Estimates for ideal, clean interfaces

At the ML-predicted r²SCAN+rVV10 level, Immm Nb3B4(001) on P63/mmc PtSb(10-11) shows a work of separation of 3.78 J/m².

At the ML-predicted r²SCAN+rVV10 level, KCl(100) [Fm-3m]/TbNiSb(100) [F-43m] shows a work of separation of 0.73 J/m².

At the ML-predicted r²SCAN+rVV10 level, P63/mcm Ti5Si3(0001) on P-3m1 Tm2O2S(0001) (remark: this method failed a lab check: work of separation) shows a work of separation of 2.27 J/m².

According to ML-predicted r²SCAN+rVV10, WSi2(001) [I4/mmm]/WS2(0001) [P63/mmc] (remark: this method failed a lab check: work of separation) has a work of separation of 0.47 J/m².

According to ML-predicted r²SCAN+rVV10, P63/mmc NbSe2(0001) on P4/nmm AgLaOS(001) (remark: this method failed a lab check: work of separation) has a work of separation of 0.9 J/m².

At the ML-predicted r²SCAN+rVV10 level, TaSe3(001) [P21/m]/Na2PtO2(011) [Immm] (remark: this method failed a lab check: work of separation) shows a work of separation of 0.62 J/m².

At the ML-predicted r²SCAN+rVV10 level, ZnO(10-10) [P63mc]/NaI(100) [Fm-3m] shows a work of separation of 0.51 J/m².

According to ML-predicted r²SCAN+rVV10, Hf(0001) [P63/mmc]/W(100) [Im-3m] has a work of separation of 5.54 J/m².